{"compound": "trigonal NaCaAlTeO6", "space_group": "#149", "system": "(2-1-12) slab, from the bulk band edges", "method": "ML-HSE06", "ionization potential (IP) [eV]": 7.87}
{"compound": "orthorhombic La3AlO6", "space_group": "#26", "system": "(010) slab, from the bulk band edges", "method": "ML-HSE06", "ionization potential (IP) [eV]": 6.11}
{"compound": "monoclinic Ca2TmNO6", "space_group": "#14", "system": "(10-1) slab, from the bulk band edges", "method": "ML-HSE06", "remark": "4f levels left out", "ionization potential (IP) [eV]": 7.27}
{"compound": "orthorhombic Ti4Zn7CuSnO18", "space_group": "#36", "system": "(100) slab, from the bulk band edges", "method": "ML-HSE06", "ionization potential (IP) [eV]": 7.39}
{"compound": "rhombohedral Mn3WO6", "space_group": "#148", "system": "(01-12) slab, from the bulk band edges", "method": "ML-HSE06", "ionization potential (IP) [eV]": 5.24}
{"compound": "MgNb6O16", "space_group": "P1", "system": "(245) surface, from the bulk band edges", "method": "ML-HSE06", "ionization potential (IP) [eV]": 8.39}
{"compound": "trigonal K2SeO3", "space_group": "#164", "system": "(0001) slab, from the bulk band edges", "method": "ML-r2SCAN", "ionization potential (IP) [eV]": 4.29}
{"compound": "trigonal Sr4V2O9", "space_group": "#165", "system": "(10-10) slab, from the bulk band edges", "method": "ML-HSE06", "ionization potential (IP) [eV]": 4.03}
{"compound": "monoclinic BaEr4Si5O17", "space_group": "#11", "system": "(010) slab, from the bulk band edges", "method": "ML-r2SCAN", "remark": "4f levels left out", "ionization potential (IP) [eV]": 7.05}
{"compound": "Cd2ZnTe2S", "space_group": "Cmc21", "system": "(110) surface, from the bulk band edges", "method": "ML-r2SCAN+rVV10", "ionization potential (IP) [eV]": 5.65}
{"compound": "orthorhombic CsCuTiSeS2", "space_group": "#20", "system": "(150) slab, from the bulk band edges", "method": "ML-HSE06", "ionization potential (IP) [eV]": 5.14}
{"compound": "monoclinic BaGeO3", "space_group": "#15", "system": "(110) slab, from the bulk band edges", "method": "ML-r2SCAN", "ionization potential (IP) [eV]": 6.16}
{"compound": "orthorhombic Ba2WO5", "space_group": "#62", "system": "(101) slab, from the bulk band edges", "method": "ML-HSE06", "ionization potential (IP) [eV]": 5.64}
{"compound": "monoclinic SnSe2", "space_group": "#14", "system": "(100) slab, from the bulk band edges", "method": "ML-r2SCAN+rVV10", "ionization potential (IP) [eV]": 6.08}
{"compound": "MnPbO4", "space_group": "P21/c", "system": "(100) surface, from the bulk band edges", "method": "ML-HSE06", "ionization potential (IP) [eV]": 7.87}
{"compound": "trigonal Ba3Mg3(TeO6)(AsO4)2", "space_group": "#150", "system": "(10-10) slab, from the bulk band edges", "method": "ML-r2SCAN", "ionization potential (IP) [eV]": 5.67}
{"compound": "tetragonal Ba2CaGe2O7", "space_group": "#113", "system": "(101) slab, from the bulk band edges", "method": "ML-r2SCAN", "ionization potential (IP) [eV]": 5.65}
{"compound": "orthorhombic CuFeO(PO4)", "space_group": "#62", "system": "(101) slab, from the bulk band edges", "method": "ML-r2SCAN+U", "ionization potential (IP) [eV]": 7.07}
{"compound": "Al3In11Cu2P20", "space_group": "Pm", "system": "(12-1) surface, from the bulk band edges", "method": "ML-r2SCAN", "ionization potential (IP) [eV]": 5.06}
{"compound": "monoclinic K3Ti2S11", "space_group": "#15", "system": "(110) slab, from the bulk band edges", "method": "ML-HSE06", "ionization potential (IP) [eV]": 5.09}
{"compound": "tetragonal LiMgAlP2", "space_group": "#115", "system": "(001) slab, from the bulk band edges", "method": "ML-HSE06", "ionization potential (IP) [eV]": 4.10}
{"compound": "Li2GeO3", "space_group": "Cmc21", "system": "(010) surface, from the bulk band edges", "method": "ML-HSE06", "ionization potential (IP) [eV]": 7.64}
{"compound": "MgCuAs", "space_group": "P63mc", "system": "(0001) surface, from the bulk band edges", "method": "ML-HSE06", "ionization potential (IP) [eV]": 2.78}
{"compound": "Sr3Al2Se6", "space_group": "P-3", "system": "(0001) surface, from the bulk band edges", "method": "ML-HSE06", "ionization potential (IP) [eV]": 5.40}
{"compound": "Rb8Br5Cl3", "space_group": "R-3m", "system": "(02-21) surface, from the bulk band edges", "method": "ML-r2SCAN+rVV10", "ionization potential (IP) [eV]": 6.00}
{"compound": "monoclinic Fe2O2Se", "space_group": "#15", "system": "(100) slab, from the bulk band edges", "method": "ML-HSE06", "ionization potential (IP) [eV]": 6.20}
{"compound": "Ba2Pb(OH)6", "space_group": "R-3", "system": "(0001) surface, from the bulk band edges", "method": "ML-HSE06", "ionization potential (IP) [eV]": 4.91}
{"compound": "GaVF4", "space_group": "C2/c", "system": "(010) surface, from the bulk band edges", "method": "ML-r2SCAN+U", "ionization potential (IP) [eV]": 5.57}
{"compound": "NaAlTe2", "space_group": "R-3m", "system": "(10-14) surface, from the bulk band edges", "method": "ML-r2SCAN", "ionization potential (IP) [eV]": 4.98}
{"compound": "orthorhombic Sc2S3", "space_group": "#62", "system": "(211) slab, from the bulk band edges", "method": "ML-r2SCAN", "ionization potential (IP) [eV]": 5.97}
{"compound": "monoclinic Sr5Ge2N6", "space_group": "#12", "system": "(10-1) slab, from the bulk band edges", "method": "ML-HSE06", "ionization potential (IP) [eV]": 2.90}
{"compound": "triclinic PdTi3O8", "space_group": "#2", "system": "(103) slab, from the bulk band edges", "method": "ML-r2SCAN", "ionization potential (IP) [eV]": 7.28}